Crystal; Space group; System; Method; Migration barrier [eV]
orthorhombic Sr2Ca3; Immm, #71; Ca vacancy migration, path: the easiest; ML-r2SCAN+rVV10 on a learned potential's paths; 0.43
tetragonal AgAlSi2As4; I-4, #82; Si vacancy migration, ion charge: 3, path: the easiest; ML-r2SCAN on a learned potential's paths; 1.36
monoclinic Nd5GaGe2O13; P2_1/m, #11; Nd vacancy migration, ion charge: 2, path: the easiest; ML-r2SCAN on a learned potential's paths; 2.22
cubic Ba4TiWO9; Fm-3m, #225; O vacancy migration, ion charge: -2, path: the easiest; ML-r2SCAN on a learned potential's paths; 0.84